# Learned estimates of DFT results for real and hypothetical materials (not calculations)

1. zirconium germanate (#13), (10-1)-oriented surface, from the bulk band edges: ML-HSE electron affinity χ 3.00 eV
2. terbium titanate (#2), (010)-oriented surface, from the bulk band edges: ML-r²SCAN (remark: 4f levels left out) electron affinity χ 3.04 eV
3. CrGaMgO4 (#74), (130)-oriented surface, from the bulk band edges: ML-HSE electron affinity χ 1.93 eV
4. MgLi2SiS4 (#31), (010)-oriented surface, from the bulk band edges: ML-r²SCAN+rVV10 electron affinity χ 2.18 eV
5. CaSrAs2O7 (#2), (100)-oriented surface, from the bulk band edges: ML-HSE electron affinity χ 2.81 eV
6. ordered K2W1.5Mo1.5O10 (#4), (10-1)-oriented surface, from the bulk band edges: ML-r²SCAN+U electron affinity χ 3.55 eV
7. wurtz-stannite CdAg2GeSe4, (110)-oriented surface, from the bulk band edges: ML-HSE electron affinity χ 4.74 eV
8. Ge4O3S (#2), (001)-oriented surface, from the bulk band edges: ML-r²SCAN+rVV10 electron affinity χ 3.29 eV
9. stannite copper magnesium tin selenide, (103)-oriented surface, from the bulk band edges: ML-HSE electron affinity χ 4.84 eV
10. ordered BaSrZr0.5Ti0.5O4 (#107), (001)-oriented surface, from the bulk band edges: ML-r²SCAN electron affinity χ 1.02 eV
11. SrIrP2O8 (#2), (-111)-oriented surface, from the bulk band edges: ML-r²SCAN electron affinity χ 6.27 eV
12. NiO4 (#15), (11-1)-oriented surface, from the bulk band edges: ML-r²SCAN+rVV10 electron affinity χ 5.80 eV
13. NbGd3O7 (#20), (110)-oriented surface, from the bulk band edges: ML-HSE electron affinity χ 2.85 eV
14. Sn2Ca3Sb4 (#15), (010)-oriented surface, from the bulk band edges: ML-r²SCAN+rVV10 electron affinity χ 3.58 eV
15. Ca5As3I (P63/mcm), (10-11) surface, from the bulk band edges: ML-HSE electron affinity χ 2.06 eV
16. DyYCaTe4 (#10), (001)-oriented surface, from the bulk band edges: ML-HSE (remark: 4f levels left out) electron affinity χ 2.54 eV